These calculated values have been blurred a little, so none is exact.

Result for tetragonal diplatinum silicide (112) on top of tetragonal AlInP2 (112) [zincblende (110)] (remark: this method failed a lab check: a barrier's change between two metals on one substrate), approximate r²SCAN+rVV10 with HSE06 band edges level, Schottky barrier Φ_p: 1.15 eV.
Turning to tetragonal Hf3Te2 (001) on top of cubic lead selenide (110) (remark: this method failed a lab check: a barrier's change between two metals on one substrate), the approximate r²SCAN+rVV10 with HSE06 band edges Schottky barrier Φ_p amounts to about 0.37 eV.
Checked the approximate r²SCAN with HSE06 band edges Schottky barrier Φ_p for O-terminated diamond (111) covered by Ni2In (remark: this method failed its lab check) and got 1.1 eV.
At the approximate r²SCAN+rVV10 with HSE06 band edges level, the Schottky barrier Φ_p for Cmcm ScGe2(021) on P-3m1 MgI2(01-11) (remark: this method failed a lab check: a barrier's change between two metals on one substrate) is about 1.81 eV.
Method: approximate r²SCAN with HSE06 band edges; property: Schottky barrier Φ_p; structure: Ga on InP(001) (remark: this method failed a lab check: a barrier's change between two contacts on one III–V crystal; this method failed a lab check: a barrier's change between two nitrides or other such compounds on Si or Ge); value: about 1.47 eV.
The approximate r²SCAN+rVV10 with HSE06 band edges value of the Schottky barrier Φ_p for the indium (101)–monolayer indium monoselenide interface (remark: this method failed a lab check: a barrier's change between two contacts, against spectra) is 2.28 eV.
Approximate r²SCAN with HSE06 band edges | AlGaSb2 (001) covered by silver (remark: this method failed a lab check: a barrier's change between two contacts on one III–V crystal; this method failed a lab check: a barrier's change between two nitrides or other such compounds on Si or Ge) | Schottky barrier Φ_p | -0.1 eV
